Learned estimates of DFT results

Calculations on a-HfO$_{2}$-SrO-ZrO$_{2}$ (32 mol% SrO and 14 mol% ZrO$_{2}$, balance HfO$_{2}$) with ML-r²SCAN+rVV10 (remark: a learned potential made the glass) yield a density of 7.13 g/cm³.

With ML-r²SCAN+rVV10, we obtain for a-Si$_{0.76}$La$_{0.24}$O$_{1.37}$N$_{0.34}$ (remark: a learned potential made the glass) a density of 3.64 g/cm³.

With ML-r²SCAN+rVV10, we obtain for amorphous K$_{2}$O-doped Al$_{2}$O$_{3}$ (22 mol% K$_{2}$O) (remark: a learned potential made the glass) a density of 2.69 g/cm³.

With ML-r²SCAN+rVV10, we obtain for a-Se$_{73}$Ge$_{20}$Sb$_{7}$ (remark: a learned potential made the glass) a density of 4.33 g/cm³.

With ML-r²SCAN+rVV10, we obtain for a-Sb$_{49}$Se$_{44}$Si$_{7}$ (remark: a learned potential made the glass) a density of 5.15 g/cm³.

Calculations on amorphous Si59As21B20 oxide with ML-r²SCAN+rVV10 (remark: a learned potential made the glass) yield a density of 2.54 g/cm³.

With ML-r²SCAN+rVV10, we obtain for a-Se$_{63}$S$_{32}$Sb$_{5}$ (remark: a learned potential made the glass) a density of 3.65 g/cm³.

Calculations on amorphous Si78Zr14P8 oxide with ML-r²SCAN+rVV10 (remark: a learned potential made the glass) yield a density of 2.58 g/cm³.

Calculations on a-In$_{2}$O$_{3}$-ZnO-Ga$_{2}$O$_{3}$-SnO$_{2}$ (30.4 mol% ZnO, 9.6 mol% SnO$_{2}$ and 8 mol% Ga$_{2}$O$_{3}$, balance In$_{2}$O$_{3}$) with ML-r²SCAN+rVV10 (remark: a learned potential made the glass) yield a density of 6.55 g/cm³.

Calculations on a-Nb$_{2}$O$_{5}$-HfO$_{2}$ (26.1 mol% HfO$_{2}$, balance Nb$_{2}$O$_{5}$) with ML-r²SCAN+rVV10 (remark: a learned potential made the glass) yield a density of 4.76 g/cm³.

Calculations on amorphous Sb25Se49Te26 with ML-r²SCAN+rVV10 (remark: a learned potential made the glass) yield a density of 5.33 g/cm³.

With ML-r²SCAN+rVV10, we obtain for amorphous Si50Ti27S23 oxide (remark: a learned potential made the glass) a density of 2.66 g/cm³.

Calculations on a-Ge$_{51}$Ta$_{26}$Se$_{23}$ with ML-r²SCAN+rVV10 (remark: a learned potential made the glass) yield a density of 7.95 g/cm³.

With ML-r²SCAN+rVV10, we obtain for amorphous Ga$_{2}$O$_{3}$/Ta$_{2}$O$_{5}$-doped TiO$_{2}$ (16.3 mol% Ga$_{2}$O$_{3}$ and 4.2 mol% Ta$_{2}$O$_{5}$) (remark: a learned potential made the glass) a density of 4.59 g/cm³.

Calculations on amorphous Ni52B45Co3 with ML-DFT (r2SCAN) (remark: a learned potential made the glass) yield a density of 7.36 g/cm³.

With ML-r²SCAN+rVV10, we obtain for a-Si$_{0.76}$Zr$_{0.24}$O$_{1.41}$N$_{0.4}$ (remark: a learned potential made the glass) a density of 3.15 g/cm³.